ML estimates for real and hypothetical materials (not simulated directly).

ML-r2SCAN+rVV10 predicts that C14H14O2S [Pc] has an electron effective mass of 6 m₀.
ML-DFT (r2SCAN) predicts that TaBO4 [I-4] has an electron effective mass of 2.0 m₀.
ML-r2SCAN+rVV10 predicts that triclinic C6H6BBrO2 [P-1] has an electron effective mass of 4 m₀.
ML-DFT (r2SCAN) gives trigonal RaBPO5 [P3221] an electron effective mass of 0.5 m₀.